* Ta2RhIrGe2 (No. 6): ML-r²SCAN energy offset between the first and second valence bands 0.000 eV
* Pr6Ge3S4IN7 (No. 38): ML-r²SCAN energy offset between the first and second valence bands 0.012 eV